Formula; Space group; System; Method; Remark; Result
Al3Si on amorphous SiO2; -; -; ML-DFT (r2SCAN); "a learned potential made the glass; this method failed a lab check"; WF_eff 3.9 eV
amorphous Si30.2Sr9O43.8N17; -; -; an ML model of a learned potential; -; ρ_mass 3.1 g/cm3
Zn5Se4S; I-4m2; -; ML-r2SCANh; -; predicted band gap 2.6 eV
Cd12 N11 O7 Sc1 Ti4 Zr1; Pc, monoclinic; (010) face; ML-RPBE; -; DFT (RPBE) adsorption energy for C* 3.6 eV
Cs1 Cu3 Se5 Y2; Cmcm, orthorhombic; (131) face; ML-DFT (r2SCAN); -; IP 4.3 eV
amorphous Zr-La-Sc-W-O (cation ratio Zr:La:Sc:W = 38:28:19:15); -; -; ML-r2SCAN with HSE06's shift; "a learned potential made the glass; this method failed a lab check"; predicted E_Tauc 4.5 eV
Pt3Sn(111)/HfO2(001) (baddeleyite structure) interface; -; -; ML-r2SCAN+rVV10; this method failed a lab check; work of separation W_sep 1.1 J/m²
stannite-type Cu2FeGeSe4; -; (101) face, from the bulk band edges; ML-DFT (r2SCAN); -; IP 5.4 eV